Machine-learning estimates.

ScAl$_7$N$_8$ (scandium aluminum nitride) (space group No. 8), Mg$_{\mathrm{Al}}$, at the defect's most favorable μ limit / ML-r²SCAN with HSE06 band edges (remark: further charges may be stable) / formation energy with Fermi level in mid gap: 0.3 eV
ScCoBe intermetallic (space group No. 74), (100) face / ML-DFT-r2SCAN / work function: 3.6 eV
In$_x$Ga$_{1-x}$As (x = 0.1875)/GaAs (substrate: InP(001)) / ML-HSE06 + spin-orbit coupling (remark: this method failed a lab check) / electron barrier from the first layer into the second: 0.1 eV
ClGeO$_3$Tb (space group No. 12) / ML-r²SCANh (remark: without LO-TO splitting) / highest zone-center phonon frequency: 849 cm⁻¹